Surrogate-model predictions

1. interface between Pd(001) and NbSi2(11−21): estimated r2SCAN+rVV10 (remark: this method has passed no lab check, and failed one on pairs that react) W_sep 4.35 J m⁻²
2. hexagonal Zn(0001)/hexagonal Sc2O2S(0001) stack: estimated r2SCAN+rVV10 (remark: this method failed a lab check: work of separation) W_sep 0.4 J m⁻²
3. ZrSi2-type HfGe2(010)/cubic RuGe(100) stack: estimated r2SCAN+rVV10 (remark: this method failed a lab check: work of separation) W_sep 3.07 J m⁻²
4. Ca(001) on V2O5(001) (shcherbinaite structure): estimated r2SCAN+rVV10 (remark: this method failed a lab check: a work of adhesion's change between two substrates) W_sep 3.42 J m⁻²
5. tetragonal Ta4N5(100)/hexagonal FeSn(10-10) stack: estimated r2SCAN+rVV10 W_sep 1.75 J m⁻²
6. β′-TaRu(101)/hexagonal WC(10-10) stack: estimated r2SCAN+rVV10 W_sep 5.19 J m⁻²
7. trigonal IrGe4(10-11)/β-PbF2(110) stack: estimated r2SCAN+rVV10 (remark: this method failed a lab check: work of separation) W_sep 0.44 J m⁻²
8. Pmc21 AlInN2(010) [wurtzite (10-10)] on F-43m CuCl(100): estimated r2SCAN+rVV10 W_sep 1.3 J m⁻²
9. orthorhombic CaTi2O4(001)/hexagonal MoSe2(0001) stack: estimated r2SCAN+rVV10 (remark: this method failed a lab check: work of separation) W_sep 1.22 J m⁻²
10. tetragonal Hf5Te4(110)/tetragonal Cs2HgO2(110) stack: estimated r2SCAN+rVV10 (remark: this method failed a lab check: work of separation) W_sep 1.2 J m⁻²
11. fcc Ag(100)/orthorhombic Ir2Si(001) stack: estimated r2SCAN+rVV10 W_sep 2.52 J m⁻²
12. tetragonal W5Si3(100)/cubic NaF(100) stack: estimated r2SCAN+rVV10 (remark: this method failed a lab check: work of separation) W_sep 0.62 J m⁻²
13. hexagonal Dy(10-10)/δ-Ni2Si(101) stack: estimated r2SCAN+rVV10 W_sep 3.63 J m⁻²
14. hexagonal ScTe(10-10)/cubic AlAs(111)A stack: estimated r2SCAN+rVV10 (remark: this method failed a lab check: work of separation) W_sep 0.58 J m⁻²
15. hexagonal Mo2GaC(0001)/orthorhombic LaScO3(100) stack: estimated r2SCAN+rVV10 (remark: this method failed a lab check: work of separation) W_sep 2.09 J m⁻²
16. C15 ScNi2(111)/cubic NbO(110) stack: estimated r2SCAN+rVV10 W_sep 2.26 J m⁻²
17. Ce(111) on Sr-ended SrSnO3(010) (orthorhombic perovskite structure): estimated r2SCAN+rVV10 (remark: this method failed a lab check: a work of adhesion's change between two substrates) W_sep 1.54 J m⁻²
18. cubic LuMg(100)/cubic ErAuSn(110) stack: estimated r2SCAN+rVV10 (remark: this method failed a lab check: work of separation) W_sep 2.49 J m⁻²
19. Pnma SrNbO3(010) on I41/amd ScVO4(101): estimated r2SCAN+rVV10 (remark: this method failed a lab check: work of separation) W_sep 1.96 J m⁻²
20. Pm-3m Ti3AlC(100) on P63/mmc Ti2AlN(0001): estimated r2SCAN+rVV10 W_sep 4.24 J m⁻²
21. tetragonal W5Si3(110)/cubic TmAu(110) stack: estimated r2SCAN+rVV10 W_sep 3.02 J m⁻²
22. orthorhombic W2C(010)/tetragonal Mo2B(211) stack: estimated r2SCAN+rVV10 W_sep 5.33 J m⁻²
23. tetragonal Ba2Nb5O9(001)/tetragonal FePt(100) stack: estimated r2SCAN+rVV10 W_sep 2.06 J m⁻²
24. wolframite InNbO4(11-1)/monoclinic ZnWO4(111) stack: estimated r2SCAN+rVV10 W_sep 1.16 J m⁻²
25. tetragonal Sn(110)/β-WP2(021) stack: estimated r2SCAN+rVV10 W_sep 1.35 J m⁻²
26. hexagonal Be(0001)/cubic Ni3Ge(111) stack: estimated r2SCAN+rVV10 W_sep 3.68 J m⁻²
27. D03 LaMg3(110)/orthorhombic Rb2S3(100) stack: estimated r2SCAN+rVV10 (remark: this method failed a lab check: work of separation) W_sep 1.8 J m⁻²
28. Pnma PdSi(111) on Pm-3m LuPd(100): estimated r2SCAN+rVV10 W_sep 3.57 J m⁻²
29. orthorhombic Pt2Ge3(001)/β-BaO2H2(001) stack: estimated r2SCAN+rVV10 (remark: this method failed a lab check: work of separation) W_sep 0.63 J m⁻²
30. rhombohedral Zr3O(11-23)/tetragonal ZnF2(100) stack: estimated r2SCAN+rVV10 (remark: this method failed a lab check: work of separation) W_sep 2.8 J m⁻²
31. hexagonal AlB2(10-12)/anti-Ruddlesden-Popper Ca4P2O(101) stack: estimated r2SCAN+rVV10 (remark: this method failed a lab check: work of separation) W_sep 1.22 J m⁻²
32. orthorhombic BaCu2Se2(001)/pyroxene-type BiGaO3(010) stack: estimated r2SCAN+rVV10 W_sep 0.65 J m⁻²